Predictions of a model fitted to DFT for materials that may not exist (not simulated directly)

[ML-r2SCAN meta-GGA] tetragonal Er₆Zr₂ScGe₃ [P4/mmm, No. 123]: solar-weighted absorptance of an optically thick sample = 46 %
[ML-r2SCAN+rVV10] Hg2InBr [C2/m]: solar-weighted absorptance of an optically thick sample = 53 %
[ML-r2SCAN+rVV10] La4PtAsTe2 [P2/m]: solar-weighted absorptance of an optically thick sample = 65 %
[ML-r2SCAN meta-GGA] tetragonal ZnGa₅Ge [P4/mmm, No. 123]: solar-weighted absorptance of an optically thick sample = 13 %
[ML-r2SCAN meta-GGA] tetragonal Hf₄AuZn [P4/mmm, No. 123]: solar-weighted absorptance of an optically thick sample = 45 %
[ML-r2SCAN meta-GGA] orthorhombic SrLaPd₂ [Amm2, No. 38]: solar-weighted absorptance of an optically thick sample = 48 %
[ML-r2SCAN meta-GGA] tetragonal ZnGa₅Sn [P4/mmm, No. 123]: solar-weighted absorptance of an optically thick sample = 11 %
[ML-r2SCAN meta-GGA] tetragonal Sc₂Ga₃AuZn₄ [P-4m2, No. 115]: solar-weighted absorptance of an optically thick sample = 40 %
[ML-r2SCAN meta-GGA] orthorhombic ScRhB₄ [Pbam, No. 55]: solar-weighted absorptance of an optically thick sample = 50 %
[ML-r2SCAN meta-GGA] CaRhAg [Imma]: solar-weighted absorptance of an optically thick sample = 39 %
[ML-r2SCAN meta-GGA] Ru2Y3 [P4/m]: solar-weighted absorptance of an optically thick sample = 44 %
[ML-r2SCAN meta-GGA] orthorhombic CaRu₂MgP [Pna2₁, No. 33]: solar-weighted absorptance of an optically thick sample = 46 %
[ML-r2SCAN meta-GGA] NdZrGa3 [I4mm]: solar-weighted absorptance of an optically thick sample = 46 %
[ML-r2SCAN meta-GGA] tetragonal Mn₂RuPd [P4mm, No. 99]: solar-weighted absorptance of an optically thick sample = 37 %
[ML-r2SCAN meta-GGA] cubic Y₂PtAu [Fm-3m, No. 225]: solar-weighted absorptance of an optically thick sample = 37 %
[ML-r2SCAN meta-GGA] cubic Mg₄Mn₇As₆ [Im-3m, No. 229]: solar-weighted absorptance of an optically thick sample = 52 %
[ML-r2SCAN meta-GGA] YSi2Tc6Ru3Rh6 [Pmm2]: solar-weighted absorptance of an optically thick sample = 33 %
[ML-r2SCAN meta-GGA] orthorhombic ZnGaPRuPb [Pmmm, No. 47]: solar-weighted absorptance of an optically thick sample = 48 %
[ML-r2SCAN meta-GGA] monoclinic Zr₂FeGeSi [C2/m, No. 12]: solar-weighted absorptance of an optically thick sample = 48 %
[ML-r2SCAN meta-GGA] monoclinic BaIrZnIn [C2/m, No. 12]: solar-weighted absorptance of an optically thick sample = 43 %
[ML-r2SCAN meta-GGA] Sr7Co3 [Pmm2]: solar-weighted absorptance of an optically thick sample = 46 %
[ML-r2SCAN meta-GGA] orthorhombic Ba₃ZrIn₄ [Immm, No. 71]: solar-weighted absorptance of an optically thick sample = 45 %
[ML-r2SCAN meta-GGA] Pu2B3O2 [C2/m]: solar-weighted absorptance of an optically thick sample = 58 %
[ML-r2SCAN meta-GGA] monoclinic Sr₂Cr₂Ga₃ [C2/m, No. 12]: solar-weighted absorptance of an optically thick sample = 49 %
[ML-r2SCAN meta-GGA] tetragonal Co₇Ga₃ [P4/mmm, No. 123]: solar-weighted absorptance of an optically thick sample = 37 %
[ML-r2SCAN meta-GGA] orthorhombic Au₅Ga [Cmmm, No. 65]: solar-weighted absorptance of an optically thick sample = 25 %
[ML-r2SCAN meta-GGA] hexagonal DyZnGe [P-62m, No. 189]: solar-weighted absorptance of an optically thick sample = 47 %
[ML-r2SCAN meta-GGA] rhombohedral ErAg₁₂Ge₆ [R-3, No. 148]: solar-weighted absorptance of an optically thick sample = 29 %
[ML-r2SCAN+rVV10] Ag2GaS3 [Cc]: solar-weighted absorptance of an optically thick sample = 71 %
[ML-r2SCAN meta-GGA] Fe3AgSi3 [C2/m]: solar-weighted absorptance of an optically thick sample = 49 %
[ML-r2SCAN meta-GGA] orthorhombic Ce₃V₂Sn₇ [Cmmm, No. 65]: solar-weighted absorptance of an optically thick sample = 43 %
[ML-r2SCAN meta-GGA] monoclinic Sc₈Zn₂Ga₂Co₁₃Pt₃Au₄ [Pc, No. 7]: solar-weighted absorptance of an optically thick sample = 42 %